# Values estimated by a neural network for real and hypothetical materials (not first-principles results)

According to ML-PBEsol, the (110) surface of MgSnN2 (space group I-42d) has an ionization energy of 5.3 eV.

According to ML-r2SCAN+rVV10, amorphous Se-La-Zn (29 at.% La and 25 at.% Zn, balance Se) (remark: a learned potential made the glass) has a Young's modulus of elasticity of 48 GPa.

At the ML-r2SCAN level, Hf solute in hcp Co at 800 K shows an intergranular segregation free energy of -0.7 eV.

According to ML-r2SCAN on a learned potential's paths, vacancy-mediated O self-diffusion in RaSr₃Ti₄O₁₂ (space group P4/mmm, no. 123) (ion charge: -2, path: the easiest) has an activation barrier for hopping of 0.6 eV.

At the ML-r2SCAN+rVV10 level, the α-Pt₂Si (112)/monoclinic TaON (111) interface (remark: this method failed a lab check) shows an ideal work of separation (W_sep) of 1.5 J m-2.

At the ML-r2SCAN level, a stack with a mixed oxide of molybdenum (50%) and tungsten (50%) between amorphous SiO₂ and amorphous HfO₂ (remark: a learned potential made the glass; this method failed a lab check; the HfO2 is largely crystalline) shows a threshold voltage shift ΔV_th of -0.22 V.

According to ML-r2SCAN, a dilute Sb dopant in Rb (space group Fm3̄m, no. 225) has an enthalpy of solution from the pure element of -0.6 eV.

According to ML-r2SCAN, AlNb3(PO4)6 (space group R3) has an elastic shear modulus of 47 GPa.

According to ML-r2SCAN, Na₃AlSe₃ (space group P2₁/c, no. 14) has an isotope-pure κ_ph at T = 300 K, averaged over directions (BTE, r2SCAN) of 0.6 W/mK.

According to ML-r2SCAN, Ti₆SrBi (space group Amm2, no. 38) has an estimated band gap of 0.0 eV.

At the ML-r2SCAN level, GdCoAl₅ (space group P4/mmm, no. 123) shows a B_0 of 99 GPa.

At the ML-r2SCAN level, the (0 1 0) face of CuMg₂V₂O₈ (space group P2₁/c, no. 14) (from the bulk band edges) shows an ionization energy of 7.5 eV.

According to ML-r2SCAN, Ni₂Sn (space group P6̄2m, no. 189) has a ħω_p of 4.1 eV.

At the ML-r2SCAN+rVV10 with HSE06 band edges level, 1L α-In₂Se₃ (tetrahedral In down) on a Nb (110) electrode (remark: this method failed a lab check) shows a Schottky barrier to the conduction band of 0.5 eV.

At the ML-r2SCAN+rVV10 level, KRb₂Y₃Zn₃Se₉ (space group Cmcm, no. 63) shows a conduction-band effective mass of 0.6 m_0.

At the ML-r2SCAN+rVV10 level, the monoclinic HfZrO₄ (001) [ferroelectric hafnia (100)]/rhombohedral Al₂O₃ (011̄2) interface, lattice match 2 (remark: this method failed a lab check) shows an ideal work of separation (W_sep) of 3.0 J m-2.

At the ML-r2SCAN+rVV10 level, monolayer ZrS3 on ZrSiSe shows a work of adhesion W_adh for rigid separation of 0.3 J m-2.

At the ML-r2SCAN+rVV10 with HSE06 band edges level, monolayer phosphorene on Td-WTe2 (remark: this method failed a lab check) shows a Schottky barrier to the conduction band of 0.9 eV.

At the ML-PBEsol level, the (0 0 1) face of Ca₅Gd₂Ni₃Te₆Rh₇ (space group Pmmn, no. 59) shows a work function of 2.8 eV.

According to ML-r2SCAN, amorphous Ti50Si42Ta8 oxide (remark: a learned potential made the glass) has an estimated gap with tail states of 3.1 eV.

According to ML-r2SCAN, V₂Si₂O (space group Pmmn, no. 59) has an elastic shear modulus of 110 GPa.

According to ML-r2SCAN+U, the (0 1 0) face of Na₃TiP₃O₉N (space group P1, no. 1) has an ionization energy of 3.9 eV.

According to ML-r2SCAN on a learned potential's paths, Mgᵢ migration in Mg₂ZnS₃ (space group Fdd2, no. 43) (ion charge: 2, path: the easiest) has an activation barrier for hopping of 0.8 eV.

According to ML-r2SCAN+rVV10, the (100) surface of Nd2InSb4 (space group P-4m2) has a work function of 4.2 eV.